formula & space group & case & method & ionization energy [eV] \\
\hline
BaBS$_{3}$ & P1, triclinic & (10$\bar{1}$)-oriented surface & ML-r2SCAN meta-GGA & 5.1 \\
AlTlP$_{2}$S$_{7}$ & C2, monoclinic & (10$\bar{1}$)-oriented surface & ML-r2SCAN meta-GGA & 6.3 \\
HgLiAsO$_{4}$ & I$\bar{4}$, tetragonal & (301)-oriented surface & ML-r²SCAN+rVV10 & 7.4 \\
Lu$_{2}$Ni$_{6}$O$_{9}$ & P$\bar{3}$1m, trigonal & (10$\bar{1}$1)-oriented surface & ML-r2SCAN meta-GGA & 4.6 \\
As$_{2}$Se$_{2}$S & C2/m, monoclinic & (100)-oriented surface & ML-r²SCAN+rVV10 & 5.4 \\
Si$_{2}$TeO$_{6}$ & C2, monoclinic & (10$\bar{1}$)-oriented surface & ML-r²SCAN+rVV10 & 7.2 \\
Ba3GaO4F & I4/mcm & (101) surface & ML-r2SCAN meta-GGA & 4.7 \\
ZnInS$_{2}$ & C2/c, monoclinic & (001)-oriented surface & ML-r²SCAN+rVV10 & 5.7 \\
CaAg$_{2}$Cl$_{4}$ & Fd$\bar{3}$m, cubic & (100)-oriented surface & ML-r²SCAN+rVV10 & 6.6 \\
RhScO$_{3}$ & Pnma, orthorhombic & (100)-oriented surface & ML-r2SCAN meta-GGA & 5.0 \\
LiCrV4O12 & C2/c & (13-1) surface & ML-r²SCAN+U & 7.4 \\
Co$_{2}$SiO$_{4}$ & I$\bar{4}$2d, tetragonal & (110)-oriented surface & ML-r2SCAN meta-GGA & 6.1 \\
LaVO4 & I41/a & (001) surface & ML-r2SCAN meta-GGA & 7.1 \\
GaInCdTe$_{4}$ & P$\bar{1}$, triclinic & (032)-oriented surface & ML-r²SCAN+rVV10 & 5.5 \\
La$_{4}$Rb$_{3}$K$_{6}$As$_{3}$O$_{18}$ & Cc, monoclinic & (101)-oriented surface & ML-r2SCAN meta-GGA & 3.9 \\
CaAg2S2 & I41/amd & (001) surface & ML-r²SCAN+rVV10 & 5.2 \\
AgZn3FeO5 & Cm & (111) surface & ML-r2SCAN meta-GGA & 5.1 \\
HfNiLu$_{2}$O$_{6}$ & P2$_{1}$/c, monoclinic & (112)-oriented surface & ML-r²SCAN+U & 6.0 \\
Cu2CdGeS4 & Pmn21 & (010) surface & ML-r2SCAN meta-GGA & 5.2 \\
SnBe$_{7}$Cu$_{2}$Se$_{10}$ & P$\bar{4}$2$_{1}$m, tetragonal & (101)-oriented surface & ML-r2SCAN meta-GGA & 5.4 \\
BaGeF$_{6}$ & R$\bar{3}$m, rhombohedral & (0001)-oriented surface & ML-r²SCAN+rVV10 & 8.5 \\
Rb$_{2}$SiS$_{3}$ & C2/m, monoclinic & (11$\bar{1}$)-oriented surface & ML-r2SCAN meta-GGA & 4.5 \\
Au2ZnGeS4(110) surface & I-4 & - & ML-r2SCAN meta-GGA & 5.9 \\
AlSiTe3 & R-3 & (0001) surface & ML-r²SCAN+rVV10 & 5.6 \\